These calculated values have been blurred a little, so none is exact

[approximate r2SCAN] YF3, Hf interstitial in the +4 charge state, orthorhombic (remark: The lowest form's or the saddle's largest moves, in the smaller cell and then in HSE06, add up to over 0.8 Å, so HSE06's value is less sure): migration enthalpy (along [0 1 0]) = 1.71 eV
[approximate HSE06] bixbyite In2O3 (Ia-3), vacancy of In next to interstitial H (remark: the host may rearrange around v_In–H_i(+1)): pair binding energy at total charge +1 = 1.47 eV
[approximate HSE06] monoclinic HfO2, Sn on Hf's site next to interstitial O (remark: the host may rearrange around Sn_Hf–O_i(-4)): binding energy associated with Sn_Hf(-2) + O_i(-2) → Sn_Hf–O_i(-4) = 0.09 eV
[approximate HSE06] wurtzite AlN, substitutional Ti on the Al sublattice beside C on the N site (remark: C_N–Ti_Al(+4) may not be converged): transition level below conduction band (+4/+1) = 5.11 eV
[approximate HSE06] zinc-blende ZnSe, N on interstitial sites carrying total charge 0, unpaired electrons: 1: migration barrier (in all three dimensions) = 1.22 eV
[approximate r2SCAN] C, diffusing Be interstitials in the +2 charge state, diamond-cubic: activation energy for migration (in all three dimensions) = 1.87 eV
[approximate HSE06] α-quartz SiO2, C at an O site paired with a P atom occupying a Si site (remark: C_O–P_Si(-1) is lower with its parts further apart; C_O–P_Si(-3) has rearranged away from the named sites; the host may rearrange around C_O–P_Si(-3); C_O–P_Si(-3) may not be converged; at or just beyond a band edge in HSE06): -1/-3 transition level relative to the CBM (downward) = 0.19 eV
[approximate HSE06] crystalline InGaZnO4, with Ga and Zn ordered in rows, missing Zn atom beside Sn on the Ga site: complex binding energy, Sn_Ga(+1) + v_Zn(-2) → Sn_Ga–v_Zn(-1) = 0.6 eV
[approximate HSE06] 4H-SiC, 1NN complex of substitutional Ga on the Si site with a single H interstitial: binding energy (positive if they attract) (Ga_Si(-1) + H_i(-1) → Ga_Si–H_i(-2)) = -0.25 eV
[approximate HSE06] wurtzite GaN, substitutional Ca on the Ga site and a single Fe atom replacing Ga side by side: pair binding energy at total charge -1 = 0.58 eV
[approximate HSE06] Si-I, extra Fe atom between lattice sites as a nearest neighbour of one Au atom in place of a host Si atom (remark: at or just beyond a band edge in HSE06): transition level above valence band (-1/-2) = 1.47 eV
[approximate HSE06] C-type Sc2O3, vacant O site in the first coordination shell of one H atom in an interstitial position (remark: the atom fills the vacancy): energy of the +3/+1 transition above the valence band top = 1.71 eV
[approximate HSE06] 2H-WS2, vacant W site and Nb occupying one W site on neighbouring sites: defect-pair binding energy for Nb_W(-1) + v_W(0) → Nb_W–v_W(-1) = 0.42 eV
[approximate HSE06] monoclinic ZrO2, nearest-neighbor pair of a tantalum atom occupying a zirconium site and chlorine on the oxygen site: fixed-charge binding energy (q = 0) = 0.68 eV
[approximate HSE06] α-Al2O3, C on O's site next to Ga on Al's site: fixed-charge binding energy for C_O(-2) + Ga_Al(0) → C_O–Ga_Al(-2) = 1.05 eV
[approximate HSE06] zinc-blende GaAs, Zn in place of one Ga atom beside As replacing a Ga atom: binding energy with pair and constituents neutral = 1.22 eV
[approximate r2SCAN] Nb, substitutional Ta on the Nb sublattice diffusing with a Nb vacancy, bcc: kinetic barrier to long-range diffusion (in all three dimensions) = 0.53 eV
[approximate HSE06] hexagonal La2O3 (P-3m1), O vacancy beside Ge on the La site: association energy for Ge_La(-3) + v_O(0) → Ge_La–v_O(-3) = 1.72 eV
[approximate r2SCAN] WSe2, Mn atom at an interstitial site with charge +2, bulk 2H, unpaired electrons: 5: migration enthalpy (within the (0 0 1) plane) = 0.72 eV
[approximate r2SCAN] β-Ga2O3, Pd_int, q = +2: migration barrier (along [0 1 0]) = 1.33 eV
[approximate HSE06] β-Si3N4, nearest-neighbour configuration of the V_N defect and Ti substituting for Si: ε(+3/+1) measured down from the conduction band edge = 4.87 eV
[approximate HSE06] GeO2 (P3121), mobile interstitial Fe in charge state +2, α-quartz, unpaired electrons: 4: migration barrier (along [0 0 1]) = 0.5 eV
[approximate HSE06] bixbyite Y2O3, complex of Ca at a site normally held by Y and F substituting for O at nearest-neighbour separation: binding energy (positive if they attract) (Ca_Y(-1) + F_O(-1) → Ca_Y–F_O(-2)) = -0.16 eV
[approximate r2SCAN] TaN (P-6m2), Mg(Ta) diffusing via V(Ta), WC-type: activation energy for migration (within the (0 0 1) plane) = 2.65 eV